{"compound": "Ge₃TeSe₂", "space_group": "P3m1", "system": "Sr-on-Ge substitution, in the growth that favours it most", "method": "ML-r²SCAN+rVV10 with HSE06 band edges", "remark": "further charges may be stable", "defect formation energy at the valence band maximum (q = +2) [eV]": 1.65}
{"compound": "FeTaO₄ (iron(III) tantalate)", "space_group": "C2/c", "system": "Ta on the Fe site, in the growth that favours it most", "method": "ML-r²SCAN with HSE06 band edges", "remark": "further charges may be stable", "defect formation energy at the valence band maximum (q = +2) [eV]": -4.25}
{"compound": "Ag3NbTe4", "space_group": "P-43m", "system": "Cr on Nb's site, in the growth that favours it most", "method": "ML-r²SCAN+rVV10 with HSE06 band edges", "remark": "further charges may be stable", "defect formation energy at the valence band maximum (q = +2) [eV]": 1.86}
{"compound": "Mg₂Nb₂O₇", "space_group": "P1̄", "system": "Co-on-Mg substitution, in the growth that favours it most", "method": "ML-r²SCAN with HSE06 band edges", "remark": "further charges may be stable", "defect formation energy at the valence band maximum (q = +2) [eV]": -3.12}